Machine-learning estimates, not calculations

## La2BiO2(101)/Cu2SnS3(010) junction
ML-estimated r²SCAN+rVV10 results
remark: this method failed a lab check: work of separation
work of separation: 1.52 J/m²

## Ca(001) coating on O-terminated PdCoO2(0001)
ML-estimated r²SCAN+rVV10 results
remark: this method has passed no lab check, and failed one on pairs that react
work of separation: 4.91 J/m²

## PdGe(011)/Sr(0001) junction
ML-estimated r²SCAN+rVV10 results
work of separation: 2.16 J/m²

## Y(0001) coating on Ti-terminated Ti3SiC2(0001)
ML-estimated r²SCAN+rVV10 results
remark: this method has passed no lab check, and failed one on pairs that react
work of separation: 3.04 J/m²